Estimates for ideal, clean interfaces

crystal; functional; work of separation [J/m²]
Fm-3m Ca(110) on Fm-3m TaN(100); estimated r2SCAN+rVV10; 1.45